# A fitted model's guesses (not calculations)

Task: estimate the ML-r2SCAN result for K₂SiF₆ [P6₃mc, #186].
Answer: static dielectric constant 5.39

Q: What does ML-r2SCAN give for CaCdSbF [P4/nmm, #129]?
A: The static dielectric constant is 23.3.

Task: estimate the ML-r2SCAN result for SrP₂ [P2₁/c, #14].
Answer: static dielectric constant 15.7

Q: What does ML-r²SCAN+U and HSE06 give for Na₄NiPoO₆ [P1̄, #2]?
A: The static dielectric constant is 9.8.

Q: What does ML-r²SCAN+U and HSE06 give for KTl(HPO₃)₂ [P6₃mc, #186]?
A: The static dielectric constant is 8.4.

Q: What does ML-HSE06 give for CaTa₃Zn₃Bi₃O₁₆ [P2/c, #13]?
A: The static dielectric constant is 35.4.

Q: What does ML-r²SCANh give for HgZn₃Si₄P₈ [P4̄, #81]?
A: The static dielectric constant is 11.6.

Q: What does ML-r2SCAN give for Ga₄Sb₃P [I4̄2m, #121]?
A: The static dielectric constant is 15.4.